Machine-learning estimates, not calculations

Q: What does ML-estimated HSE06 give for Ag on Hf's site next to Te on O's site in polar orthorhombic HfO2 (remark: shallow levels aren't counted)?
A: The (-1/-3) level measured from the valence band maximum is 2.7 eV.

Task: estimate the ML-estimated HSE06 result for the nearest-neighbour configuration of interstitial Cu and the Sb_Al substitutional defect in θ-Al2O3 (remark: shallow levels aren't counted).
Answer: (+1/-1) level measured from the valence band maximum 5.44 eV